Calculated results with some random noise added

Formula & Symmetry & System & Method & Remark & Result \\
\hline
monoclinic ZrO$_{2}$ & #14 & Cl–F defect pair (Cl$_{O}$–F$_{i}$) & approximate HSE06 hybrid DFT & the host may rearrange around F_i(0); F_i can rearrange into a lower defect & binding energy E$_{b}$ (isolated defects minus complex) for neutral pair from neutral constituents 3.83 eV \\
θ-Al$_{2}$O$_{3}$ & #12 & Hf–Si defect pair (HfAl–SiAl) & approximate HSE06 hybrid DFT & - & binding energy E$_{b}$ (isolated defects minus complex) for Fermi level at the valence band maximum -0.59 eV \\